Machine-learning estimates for real and hypothetical materials (not simulated directly):

1. hexagonal barium sulfide (#186), sulfur self-interstitial (S_i): ML-r²SCAN with HSE06 band edges (remark: further charges may be stable) transition level above valence band (+1/0) 0.50 eV